Task: estimate the ML-r²SCAN+rVV10 result for melt-quenched amorphous Sn-Zn-In-O (cation ratio Sn:Zn:In = 50:37:13) (remark: a learned potential made the glass).
Answer: modulus of elasticity in tension 117 GPa

Task: estimate the ML-DFT (r2SCAN) result for TaRhAg4 (I4/mcm).
Answer: free-carrier plasma frequency 3.2 eV

Task: estimate the ML-DFT (r2SCAN) result for the (010) facet of SnMn$_{6}$O$_{8}$ (No. 63).
Answer: ionization potential 4.3 eV

Q: What does ML-DFT (r2SCAN) give for the K–GaSb(110) interface?
A: The specific interface energy γ$_{i}$ is -0.7 J/m2.

Q: What does ML-DFT (r2SCAN) give for NiGa$_{2}$Si$_{2}$ (No. 127)?
A: The compression modulus is 111 GPa.

Task: estimate the ML-DFT (r2SCAN) result for TlCdAlF6 (Imma).
Answer: valence-band hole effective mass 6 m_e

Q: What does ML-DFT (r2SCAN) give for NbNaRbPO$_{6}$ (No. 15) (remark: without LO-TO splitting)?
A: The highest Γ-point phonon frequency is 1143 cm⁻¹.

Q: What does ML-DFT (r2SCAN) give for Ca5YIn3H6RuAu (C2/m)?
A: The ρ(300 K) is 54 μΩ·cm.